Surrogate-model predictions

| Compound | Theory | Work of separation per unit area [J m-2] |
|---|---|---|
| P4₂/mnm tantalum dioxide (100)/P6₃/mmc rhodium monotelluride (101̄0) | ML-predicted r2SCAN+rVV10 | 0.29 |
| Fm3̄m iridium (100)/Pm3̄m LaZn (111) | ML-predicted r2SCAN+rVV10 | 4.25 |